Estimates from a network trained on simulations (not simulated directly)

A (110)-oriented surface of SrVF3 [Cmc21, no. 36] (from the bulk band edges) was studied in ML-hybrid DFT (HSE06), where its ionization energy equals 3.21 eV. CrB2/Si(111), with segregated La was studied in ML-r²SCAN with HSE06 band edges (remark: this method failed a lab check), where its barrier height ΦBn equals 0.35 eV. Within ML-r²SCAN+rVV10 with HSE06 band edges, Mg on Cu's site in Mn9Cu6Te4Se8 [P2/c] (remark: further charges may be stable) is found to have a trap level Et − Ev (+1/0) of 1.16 eV. AsAt2 [P63/mmc, no. 194] was studied in ML-r²SCAN+D4, where its modulus of rigidity (G) equals 7.5 GPa.